Estimates for ideal, clean interfaces

Compound & Method & Remark & Interfacial work of separation [J/m2] \\
\hline
Pnma TiB(001) on Fdd2 Ba3P4(010) & surrogate r2SCAN+rVV10 & this method failed a lab check: work of separation & 2 \\
orthorhombic Sb₂Se₃(100) on a tetragonal InGaAs₂(112) [zincblende (110)] substrate & surrogate r2SCAN+rVV10 & - & 0.4 \\
Fm-3m Pt(110) on Pm-3m SrHg(110) & surrogate r2SCAN+rVV10 & - & 3.6 \\
K(110) on B-ended ScB2(0001) (aluminium diboride structure) & surrogate r2SCAN+rVV10 & this method has passed no lab check, and failed one on pairs that react & 1.8 \\
ε-Ni₃N(0001) on a pyrite-type PdSb₂(111) substrate & surrogate r2SCAN+rVV10 & - & 2.8 \\
cubic V₃Si(110) on a cubic PbTe(110) substrate & surrogate r2SCAN+rVV10 & this method failed a lab check: work of separation & 1.9 \\
Cu3Au-type VIr₃(111) on a MAX-phase Ti₂GaN(0001) substrate & surrogate r2SCAN+rVV10 & - & 6 \\
fcc Cu(100) on a tetragonal Pd₄Se(001) substrate & surrogate r2SCAN+rVV10 & - & 3.4 \\